Machine-learning estimates, not calculations

monoclinic gallium sesquioxide, In(Ga)-K(Ga) complex by ML-estimated HSE06 => binding energy (positive if they attract) (between neutral defects) 0.09 eV